According to ML-r²SCAN+rVV10, monoclinic Na3LiHf2Te6 [C2/m] has a predicted min. direct gap (incl. SOC) of 1.27 eV.
According to ML-HSE06, monoclinic TlTaI6 [C2/c] has a predicted min. direct gap (incl. SOC) of 1.39 eV.
According to ML-HSE06, LuWO4Br [P-1] has a predicted min. direct gap (incl. SOC) of 3.96 eV.
According to ML-HSE06, C16H17ClO6 [C2] has a predicted min. direct gap (incl. SOC) of 4.35 eV.
According to ML-r²SCAN+rVV10, monoclinic V2CdMo2H4F28 [Cc] has a predicted min. direct gap (incl. SOC) of 2.85 eV.
At the ML-GW (G0W0@r²SCAN) level, Na3AsP12O9 [I-4] shows a predicted min. direct gap (incl. SOC) of 4.42 eV.
At the ML-HSE06 level, monoclinic K3LiPu2O6 [C2/m] shows a predicted min. direct gap (incl. SOC) of 2.76 eV.
At the ML-r2SCAN level, tetragonal Na5YMo4O16 [I41/a] shows a predicted min. direct gap (incl. SOC) of 4.37 eV.
According to ML-r2SCAN, orthorhombic Zn2PaN3 [Immm] has a predicted min. direct gap (incl. SOC) of 1.60 eV.
According to ML-HSE06, orthorhombic TeOF2 [Pca21] has a predicted min. direct gap (incl. SOC) of 5.10 eV.
According to ML-r2SCAN, triclinic Ba2TaIn3SnO11 [P1] has a predicted min. direct gap (incl. SOC) of 2.80 eV.
According to ML-HSE06, triclinic CaAm2Ta2Be2O11 [P-1] has a predicted min. direct gap (incl. SOC) of 2.77 eV.